Output of a DFT surrogate

Within ML-r2SCAN shifted to the HSE06 gap, CdLi2SiO4 (Pmn21) is found to have a real part of the complex refractive index at 589 nm of 1.74. Within ML-r2SCAN shifted to the HSE06 gap, rubidium strontium fluoride (Rb2SrF4) (Pbam) is found to have a real part of the complex refractive index at 589 nm of 1.42. Within ML-r2SCAN shifted to the HSE06 gap, Lu2W4O15 (P21/c) is found to have a real part of the complex refractive index at 589 nm of 1.92. Within ML-r2SCAN+rVV10 shifted to the HSE06 gap, SrPS3 (P21/c) is found to have a real part of the complex refractive index at 589 nm of 2.28. Within ML-r2SCAN+rVV10 shifted to the HSE06 gap, InOHSe (Cmc21) is found to have a real part of the complex refractive index at 589 nm of 2.59. MgZnCu2H5F5 (Immm) was studied in ML-r2SCAN shifted to the HSE06 gap, where its real part of the complex refractive index at 589 nm equals 1.63. Within ML-r2SCAN+rVV10 shifted to the HSE06 gap, C9H13N5O6 (P-1) is found to have a real part of the complex refractive index at 589 nm of 1.89. Within ML-r2SCAN shifted to the HSE06 gap, CaZnPH (P3m1) is found to have a real part of the complex refractive index at 589 nm of 3.03. Within ML-r2SCAN+rVV10 shifted to the HSE06 gap, calcium cadmium bromide (CaCd2Br6) (R-3m) is found to have a real part of the complex refractive index at 589 nm of 1.97. C12H12CaN2O8 (P21/c) was studied in ML-r2SCAN+rVV10 shifted to the HSE06 gap, where its real part of the complex refractive index at 589 nm equals 1.79. Within ML-r2SCAN shifted to the HSE06 gap, CrVTlIO8 (Pnma) is found to have a real part of the complex refractive index at 589 nm of 2.14. Cu3Te2O6I2 (C2/m) was studied in ML-r2SCAN+rVV10 shifted to the HSE06 gap, where its real part of the complex refractive index at 589 nm equals 2.56. Ga2Pa3BO12 (P-3) was studied in ML-r2SCAN+rVV10 shifted to the HSE06 gap, where its real part of the complex refractive index at 589 nm equals 2.08. Within ML-r2SCAN shifted to the HSE06 gap, NpGdO4(OH)2 (P-1) is found to have a real part of the complex refractive index at 589 nm of 2.12. Within ML-r2SCAN shifted to the HSE06 gap, CsRbSnF6 (P312) is found to have a real part of the complex refractive index at 589 nm of 1.39. Li6Cu9P8O32 (P-1) was studied in ML-r2SCAN shifted to the HSE06 gap, where its real part of the complex refractive index at 589 nm equals 1.76. magnesium titanium oxide (Mg2Ti3O8) (P63mc) was studied in ML-r2SCAN+U shifted to the HSE06 gap, where its real part of the complex refractive index at 589 nm equals 2.16. calcium gallium oxide (Ca4Ga6O13) (Cmce) was studied in ML-r2SCAN shifted to the HSE06 gap, where its real part of the complex refractive index at 589 nm equals 1.74. calcium molybdenum oxide (Ca6MoO8) (Pnma) was studied in ML-r2SCAN+U shifted to the HSE06 gap, where its real part of the complex refractive index at 589 nm equals 1.99. Within ML-r2SCAN+rVV10 shifted to the HSE06 gap, calcium thorium arsenide (CaThAs2) (R-3m) is found to have a real part of the complex refractive index at 589 nm of 3.69. Within ML-r2SCAN shifted to the HSE06 gap, SnOS (I212121) is found to have a real part of the complex refractive index at 589 nm of 2.23. zinc ruthenium oxide (Zn2Ru3O8) (R-3m) was studied in ML-r2SCAN shifted to the HSE06 gap, where its real part of the complex refractive index at 589 nm equals 3.25. Within ML-r2SCAN shifted to the HSE06 gap, Mg3P2O8 (P21/c) is found to have a real part of the complex refractive index at 589 nm of 1.57. Within ML-r2SCAN shifted to the HSE06 gap, cesium barium tungsten oxide (Cs2BaW2O8) (C2/c) is found to have a real part of the complex refractive index at 589 nm of 1.80. cesium manganese chloride (Cs2MnCl5) (I4mm) was studied in ML-r2SCAN+U+rVV10 shifted to the HSE06 gap, where its real part of the complex refractive index at 589 nm equals 1.87. Within an ML model of an independent-particle absorption spectrum (r2SCAN, shifted to HSE06's gap), Zr2La2O5S2 (I4/mmm) is found to have a real part of the complex refractive index at 589 nm of 2.25. Within ML-r2SCAN shifted to the HSE06 gap, barium chromium fluoride (Ba2CrF8) (R-3) is found to have a real part of the complex refractive index at 589 nm of 1.64. Within ML-r2SCAN+rVV10 shifted to the HSE06 gap, C8H5FeNO2F (P-1) is found to have a real part of the complex refractive index at 589 nm of 1.88. Within ML-r2SCAN+rVV10 shifted to the HSE06 gap, TiW2S8 (P-3m1) is found to have a real part of the complex refractive index at 589 nm of 3.86. Within ML-r2SCAN shifted to the HSE06 gap with spin–orbit coupling, calcium zinc bromide (CaZnBr4) (C2/m) is found to have a real part of the complex refractive index at 589 nm of 1.86. Within ML-r2SCAN+U+rVV10 shifted to the HSE06 gap, ZnH10As4O16 (P-1) is found to have a real part of the complex refractive index at 589 nm of 1.66. Within ML-r2SCAN+U+rVV10 shifted to the HSE06 gap, BO2H (C2/c) is found to have a real part of the complex refractive index at 589 nm of 1.58.